Predictions of a model fitted to DFT for real and hypothetical materials

According to ML-DFT (r2SCAN), Sc6B2Se3S9 (P21) has a formation energy of -1.7 eV/atom.
According to ML-DFT (r2SCAN), rhombohedral Ti6GaB7N2 (#166) has a bulk modulus of 237 GPa.
At the ML-DFT (r2SCAN) level, LiB3Rh3C5 (P63/mmc) shows a plasma frequency of 3.7 eV.
At the ML-DFT (r2SCAN) level, La2Rh2Au (C2/c) shows a bulk modulus of 93 GPa.
According to ML-r²SCAN+rVV10, Pnnm FeAs2(010) on Pcca BiGaO3(100), lattice match 2 (remark: this method failed a lab check) has a work of separation of 0.9 J/m².
At the ML-r²SCAN+rVV10 level, monoclinic Sn3SeS3 (#11) (remark: without LO-TO splitting) shows a highest zone-center phonon frequency of 302 cm-1.
At the ML-DFT (r2SCAN) level, the (213) surface plane of tetragonal IrPt8 (#139) shows a surface energy of 2.0 J/m2.
At the ML-DFT (r2SCAN) level, trigonal Ta3Nb2W (#164) shows a formation energy of 0.0 eV/atom.